| crystal | space group | theory | energy harvesting figure of merit in the optimum orientation [GPa] |
|---|---|---|---|
| monoclinic Zn4V2O9 | P21 | ML-r2SCAN | 2.21 |
| orthorhombic EuBa2H7 | Fmm2 | ML-r2SCAN | 2.06 |
| triclinic La3Gd5O12 | P1 | ML-r2SCAN | 0.08 |
| AgMg2InTe4 | I-42m | ML-r²SCAN+rVV10 and r²SCAN | 0.23 |
| Al2LiO(BO3)2 | R32 | ML-r²SCAN+U and HSE06 | 1.08 |
| tetragonal GaRuSbO6 | P42nm | ML-r²SCAN and HSE06 | 0.12 |
| PbGaON | Pca21 | ML-r2SCAN | 2.42 |
| monoclinic CaLaGa3OS6 | P21 | ML-r2SCAN | 0.61 |
| rhombohedral ordered Mg0.5Cd0.5Te | R3 | ML-r²SCAN+rVV10 and r²SCAN | 0.31 |
| cubic Lu3Au3Bi4 | I-43d | ML-r2SCAN | 3.33 |
| orthorhombic trilithium vanadate (Li3VO4) | Imm2 | ML-r2SCAN | 5.55 |
| C6H4N4O2Zn | P212121 | ML-r2SCAN | 0.30 |
| monoclinic CaNi2Al2N4 | Cm | ML-r2SCAN | 11.88 |
| Mg4V2O9 | I422 | ML-r2SCAN | 0.48 |
| orthorhombic MgSnAsP | I212121 | ML-r²SCAN+rVV10 and r²SCAN | 0.13 |
| orthorhombic AcBe2SnGeP5 | P2221 | ML-r2SCAN | 0.39 |
| triclinic ZnInAlTe3S | P1 | ML-r²SCAN+rVV10 and r²SCAN | 0.34 |
| Nb2FePtSn2 | I-42d | ML-r2SCAN | 15.62 |
| tetragonal ordered Mg0.5Hg0.5InGeP3 | I-4 | ML-r²SCAN+rVV10 and r²SCAN | 0.18 |
| orthorhombic Bi2GeO5 | Cmc21 | ML-r2SCAN | 6.92 |
| trigonal Tl3Ga5HfO14 | P321 | ML-r2SCAN | 1.20 |
| rhombohedral K4AgBiTe | R3m | ML-r²SCAN+rVV10 and r²SCAN | 0.03 |
| hexagonal WHfSeS3 | P-6m2 | ML-r²SCAN+rVV10 and r²SCAN | 0.07 |
| tetragonal ordered AlSb0.5P0.5 | I-42d | ML-r2SCAN | 0.02 |
| Ca2ScAlSe5 | Cmc21 | ML-r²SCAN+rVV10 and r²SCAN | 0.51 |
| tetragonal BeGeAs2 | I-42d | ML-r2SCAN | 0.27 |
| BeInAlTe3S | P1 | ML-r²SCAN+rVV10 and r²SCAN | 0.41 |
| tetragonal Zr2Ni2GaSb | I-42d | ML-r2SCAN | 0.25 |
| CsSrCa3B3O9 | C2 | ML-r2SCAN | 1.40 |
| hexagonal Sr4OF6 | P63mc | ML-r²SCAN+rVV10 and r²SCAN | 1.02 |
| orthorhombic Ba3La3H3WN8 | Pmn21 | ML-r2SCAN | 1.08 |
| rhombohedral BiMg2InO6 | R3 | ML-r2SCAN | 1.51 |